Approximate values from a learned model for real and hypothetical materials (not first-principles results):

| Compound | Space group | System | Theory | E_sol relative to the pure solute element [eV] |
|---|---|---|---|---|
| hexagonal lanthanum | P6₃/mmc | dilute Ge impurity | ML-DFT (r2SCAN) | -1.39 |